Surrogate-model predictions

B on Si's site next to interstitial N in 4H-SiC (P63mc) was studied in surrogate HSE06 hybrid DFT (remark: shallow levels aren't counted), where its transition level above valence band (+1/0) equals 0.85 eV. Within ML-predicted HSE06 hybrid DFT, the In_Hf–Mn_Hf center in monoclinic HfO2 (remark: shallow levels aren't counted) is found to have a transition level above valence band (+2/+1) of 0.24 eV.